Output of a DFT surrogate for materials that may not exist (not simulated directly):

ML-r2SCAN run on LaZnAl2 in No. 47 finished: interband contribution to ε2 at 2 eV = 27.4
ML-r2SCAN run on Y4RhAl12 in Im-3m finished: interband contribution to ε2 at 2 eV = 23.7
ML-r2SCAN run on Gd6Sc5Sn2SbPt6 in Immm finished: interband contribution to ε2 at 2 eV = 15.9
ML-r2SCAN run on Si5Pd6Mo in No. 71 finished: interband contribution to ε2 at 2 eV = 21.1
ML-r2SCAN run on Sr8Mg2Cu in No. 12 finished: interband contribution to ε2 at 2 eV = 6.10
ML-r2SCAN run on HfPtZn11 in C2/m finished: interband contribution to ε2 at 2 eV = 19.3
ML-r2SCAN run on La5Pb3Si in No. 51 finished: interband contribution to ε2 at 2 eV = 18.2
ML-r2SCAN run on Mg15Sc6Ti2Rh in No. 87 finished: interband contribution to ε2 at 2 eV = 17.4
ML-r2SCAN run on Al8Cr4Fe3Cu in Cmmm finished: interband contribution to ε2 at 2 eV = 21.2
ML-r2SCAN run on skutterudite PrRu4P12 finished: interband contribution to ε2 at 2 eV = 9.3
ML-r2SCAN run on Ce8Mg14Sn14Ir5 in No. 2 finished: interband contribution to ε2 at 2 eV = 20.0
ML-r2SCAN run on Sr3Ag2Zn4 in No. 12 finished: interband contribution to ε2 at 2 eV = 9.0
ML-r2SCAN run on La2Pt3SnGe4 in No. 36 finished: interband contribution to ε2 at 2 eV = 19.7
ML-r2SCAN run on Sr2CuZn6In in R-3m finished: interband contribution to ε2 at 2 eV = 18.5
ML-r2SCAN run on CaLa2RuC4 in No. 12 finished: interband contribution to ε2 at 2 eV = 11.9
ML-r2SCAN run on V5Nb5Cr2 in No. 12 finished: interband contribution to ε2 at 2 eV = 25.6
ML-r2SCAN run on Al3SiNi12Mo4Pt4 in No. 42 finished: interband contribution to ε2 at 2 eV = 31.3
ML-r2SCAN run on B3Pd4Ga2 in C2/m finished: interband contribution to ε2 at 2 eV = 17.2
ML-r2SCAN run on Zr6CuAs2 in P-62m finished: interband contribution to ε2 at 2 eV = 22.0
ML-r2SCAN run on Zr4PtSi4 in No. 143 finished: interband contribution to ε2 at 2 eV = 20.1
ML-r2SCAN run on Mg3PdSi2 in No. 123 finished: interband contribution to ε2 at 2 eV = 12.3
ML-r2SCAN run on CuGa13 in No. 226 finished: interband contribution to ε2 at 2 eV = 28.9
ML-r2SCAN run on CuPt3CrS5 in P3m1 finished: interband contribution to ε2 at 2 eV = 14.2
ML-r2SCAN run on Y5GeZn4 in No. 123 finished: interband contribution to ε2 at 2 eV = 21.1
ML-r2SCAN run on NaRh2Sn2 in No. 127 finished: interband contribution to ε2 at 2 eV = 14.8
ML-r2SCAN run on Rh2NiSi in No. 225 finished: interband contribution to ε2 at 2 eV = 24.4
ML-r2SCAN run on Al14FeIr7W7 in P3m1 finished: interband contribution to ε2 at 2 eV = 18.1
ML-r2SCAN run on BaRh2Al5 in No. 71 finished: interband contribution to ε2 at 2 eV = 9.9
ML-r2SCAN run on Ta2NbSe in P42/mmc finished: interband contribution to ε2 at 2 eV = 29.4
ML-r2SCAN run on Ni2TeAl3 in No. 123 finished: interband contribution to ε2 at 2 eV = 12.4
ML-r2SCAN run on Pd4Cu3Sn in No. 123 finished: interband contribution to ε2 at 2 eV = 15.5
ML-r2SCAN run on PrTi2Ni2 in No. 127 finished: interband contribution to ε2 at 2 eV = 21.7